Machine-learning estimates, not calculations

## monoclinic hafnium oxide in P21/c, B_{Hf}-S_{O} associate
ML-HSE06 results
remark: shallow levels aren't counted
triple acceptor level (-3/-2) above Ev: 5.53 eV

## 4H-silicon carbide in P63mc, Sr_{i} diffusion, q = +2
estimated r2SCAN results
migration barrier: 2.45 eV